Formula; Symmetry; Method; Solar energy absorption of an opaque layer [%]
Ba3Cu6Si10Rh6; P-3m1; ML-r²SCAN; 45.4
BaIn4Ge3; No. 123; ML-r²SCAN; 35.4
Ba8Ag2Al; No. 8; ML-r²SCAN; 44.0
Sc3Al16Ga2Co36Si14; No. 164; ML-r²SCAN; 49.8
CaScPtGa; No. 216; ML-r²SCAN; 40.2
Sr2Pd4InGa3; P-4m2; ML-r²SCAN; 27.9
Pt9AuGa2; No. 123; ML-r²SCAN; 33.5
Rh4ZnAl5; P4/mmm; ML-r²SCAN; 40.4
Tb3Au2Ni9; No. 71; ML-r²SCAN; 37.9
LaRh2B2N; I4/mmm; ML-r²SCAN; 52.3
Ag3Sn12In; No. 123; ML-r²SCAN; 14.0
La2CuSe; No. 63; ML-r²SCAN; 46.2
MgGa2Ni2Pd6Pt5; I-4m2; ML-r²SCAN; 32.3
Sc2ZrZn; No. 123; ML-r²SCAN; 42.0
ScNiBi; No. 74; ML-r²SCAN; 48.5
LiPtPb4; I4/mcm; ML-r²SCAN; 31.8
NiZn3Si2; P-4m2; ML-r²SCAN; 35.9
TbCoMnB2; I-4m2; ML-r²SCAN; 48.3
CaAg2Zn6; No. 123; ML-r²SCAN; 19.2
Ti4Au3Sn2; No. 12; ML-r²SCAN; 46.2
Cu4Ga; No. 87; ML-r²SCAN; 18.3
Mg5SeSb2; No. 122; ML-r2SCAN+rVV10; 58.2
Ca4Ag3Si; No. 166; ML-r²SCAN; 36.1
PdAu3H; No. 166; ML-r²SCAN; 30.0